Q: What does ML-r2SCAN with hybrid band edges give for amorphous ZnO$_{0.61}$N$_{0.26}$ on a monolayer WSe$_2$ substrate (remark: a learned potential made the glass; this method failed a lab check)?
A: The CBO (Zn$_1$O$_{0.61}$N$_{0.26}$ relative to WSe$_2$) is -0.15 eV.